Approximate values from a learned model for known or invented materials (not calculations).

Hf-Ti-W compound HfTiW (Pm, monoclinic) / ML-r²SCAN / Im ε_inter at ħω = 1.5 eV 25.7
Y6Zr3Sc6BiAs2 (P4/mmm, tetragonal) / ML-r²SCAN / Im ε_inter at ħω = 1.5 eV 21.5
barium ruthenium copper germanide BaRuCuGe2 (I-4m2, tetragonal) / ML-r²SCAN / Im ε_inter at ħω = 1.5 eV 17.8
calcium yttrium telluride Ca3Y5Te8 (R-3m, rhombohedral) / ML-r²SCAN / Im ε_inter at ħω = 1.5 eV 2.04
Zr-V-Sn compound Zr8VSn2 (Immm, orthorhombic) / ML-r²SCAN / Im ε_inter at ħω = 1.5 eV 28.6
Ba-Pd-In-Bi compound Ba2Pd6InBi (C2/m, monoclinic) / ML-r²SCAN / Im ε_inter at ħω = 1.5 eV 19.6
Y2Hf3ScIn2SbS3 (Cmcm) / ML-r²SCAN / Im ε_inter at ħω = 1.5 eV 19.6
FeIn2 (P4/mmm) / ML-r²SCAN / Im ε_inter at ħω = 1.5 eV 23.1
Mg-Zn compound MgZn (I4/m, tetragonal) / ML-r²SCAN / Im ε_inter at ħω = 1.5 eV 41.1
calcium iron silicide CaFeSi4 (C2/m, monoclinic) / ML-r²SCAN / Im ε_inter at ħω = 1.5 eV 22.0
Nb-Ir-Zn compound NbIr5Zn (P4/mmm, tetragonal) / ML-r²SCAN / Im ε_inter at ħω = 1.5 eV 30.3
Mn-Ga-Ru-W compound Mn3Ga3Ru16W18 (I-42m, tetragonal) / ML-r²SCAN / Im ε_inter at ħω = 1.5 eV 39.6
lanthanum rhodium aluminum germanide La3RhAl3Ge2 (P-62m, hexagonal) / ML-r²SCAN / Im ε_inter at ħω = 1.5 eV 24.1
Mg-Ti-Ag-Au compound MgTiAgAu (F-43m, cubic) / ML-r²SCAN / Im ε_inter at ħω = 1.5 eV 18.1
Ta5NbSb2 (P-4m2) / ML-r²SCAN / Im ε_inter at ħω = 1.5 eV 30.4
Gd-Ga compound GdGa2 (P6/mmm, hexagonal) / ML-r²SCAN / Im ε_inter at ħω = 1.5 eV 16.8
yttrium copper silver boride Y4Cu9Ag2B9 (P4/mmm, tetragonal) / ML-r²SCAN / Im ε_inter at ħω = 1.5 eV 16.7
Sc3Si6Sn10Pd3 (Imma, orthorhombic) / ML-r²SCAN / Im ε_inter at ħω = 1.5 eV 36.8
Ba8Au (I4/mmm) / ML-r²SCAN / Im ε_inter at ħω = 1.5 eV 15.4
Cu-Sr-In compound Cu4Sr3In (Immm, orthorhombic) / ML-r²SCAN / Im ε_inter at ħω = 1.5 eV 16.3
Nb2In10Si5GeW2 (P4mm, tetragonal) / ML-r²SCAN / Im ε_inter at ħω = 1.5 eV 29.3
palladium niobium oxide PdNbO3 (R-3, rhombohedral) / ML-r²SCAN / Im ε_inter at ħω = 1.5 eV 4.05
Ti-Co-Pt compound Ti2CoPt9 (P4/mmm, tetragonal) / ML-r²SCAN / Im ε_inter at ħω = 1.5 eV 44.2
CaLa2PdIn3H2 (P3m1, trigonal) / ML-r²SCAN / Im ε_inter at ħω = 1.5 eV 22.4